orthorhombic Ru3PtHf4 (Pmmm, no. 47) by ML-r²SCAN -> bulk modulus B_0 209 GPa
orthorhombic Sr2Ca3Y3Mn10O30 (Pmn21, no. 31) by ML-r2SCAN+U -> bulk modulus B_0 202 GPa